Predictions of a model fitted to DFT for known or invented materials

ML-DD-RSH-CAM run on ordered Mg0.25Cd0.75O (P-43m), Li substitutional on Mg (remark: further charges may be stable) finished: transition level ε(-/0) measured from the VBM = 1.50 eV
ML-HSE06 + SOC run on In0.125Ga0.875As0.8125P0.1875–In0.375Ga0.625As0.5625Sb0.4375 heterointerface grown on GaAs0.9375Sb0.0625(001) (remark: this method failed a lab check) finished: Ev(In0.125Ga0.875As0.8125P0.1875) - Ev(In0.375Ga0.625As0.5625Sb0.4375) = -0.76 eV
ML-r2SCAN+rVV10 with HSE06 band edges run on ScRh3(100)/Ga4GeO8(20-1) (remark: this method failed a lab check) finished: ΦBn = 0.34 eV
ML-r2SCAN+rVV10 with HSE06 band edges run on HfS2 monolayer/Sb(0001) (remark: this method failed a lab check) finished: ΦBn = 0.24 eV
ML-HSE06 + SOC run on InP–In0.0625Ga0.9375As0.5625Sb0.4375 heterointerface grown on InP(110) (remark: this method failed a lab check) finished: Ev(InP) - Ev(In0.0625Ga0.9375As0.5625Sb0.4375) = -0.81 eV
ML-r2SCAN+rVV10 with HSE06 band edges run on Bi(0001) deposited on SrMoO4(001) finished: ΦBn = 1.10 eV
ML-DFT-r2SCAN run on TlPbZrTaO6 (Pmn21) finished: me* = 0.52 m_e
ML-r2SCAN+rVV10 run on Hf2RhIrBi2 (P-4m2), (112) facet finished: work function φ = 4.04 eV
ML-r2SCAN on a learned potential's paths run on Be6Si4Te3Pb9O32 (C2/m), Pb vacancy (V_{Pb}) diffusion, ion charge: 1, path: the easiest finished: diffusion energy barrier = 2.15 eV
ML-HSE06 + SOC run on In0.25Ga0.75As–In0.125Ga0.875As heterointerface grown on AlAs0.75Sb0.25(001) (remark: this method failed a lab check) finished: Ec(In0.125Ga0.875As) - Ec(In0.25Ga0.75As) = 0.07 eV
ML-DD-RSH-CAM run on HfS2 (hafnium disulphide) (R-3m), Bi substitutional on S (remark: further charges may be stable) finished: transition level ε(0/+) measured from the VBM = 1.22 eV
ML-DFT-r2SCAN run on Ga6Ru7B (R-3), (01-12) facet finished: work function φ = 4.70 eV